Learned estimates of DFT results for materials that may not exist

When Ca4O3 (P6_3mc) is calculated with ML-DFT-r2SCAN, the ΔH_f is -2.69 eV/atom.

We ran ML-DFT-r2SCAN on La3Ho2Si4Ru11 (P4/mmm) and found that its ΔH_f is -0.53 eV/atom.

When La4YBi5 (I4/m) is calculated with ML-r2SCAN+rVV10, the ΔH_f is -1.28 eV/atom.

When Sr2Pd2Bi (C2/c) is calculated with ML-r2SCAN+rVV10, the ΔH_f is -0.77 eV/atom.